Compound & Symmetry & Method & Universal anisotropy index \\
\hline
rhodium platinum phosphide (RhPtP) & F-43m, no. 216 & ML-r2SCAN meta-GGA & 2.57 \\
Sc4Zn2Ni2Sn11Rh4 & Cm, no. 8 & ML-r2SCAN meta-GGA & 0.42 \\